Surrogate-model predictions

Im-3m Mo(100) on P63/mmc Sr(10-10)
functional: ML-estimated r²SCAN+rVV10
ideal work of separation: 1.8 J/m2

V3Si(100)/AuSn4(010) interface
functional: ML-estimated r²SCAN+rVV10
ideal work of separation: 2.4 J/m2

RbLuSe2(0001)/ZrCl2(0001) interface
functional: ML-estimated r²SCAN+rVV10
ideal work of separation: 0.2 J/m2

Hf(10-11)/KLaO2(0001) interface
functional: ML-estimated r²SCAN+rVV10
remark: this method failed a lab check: work of separation
ideal work of separation: 0.3 J/m2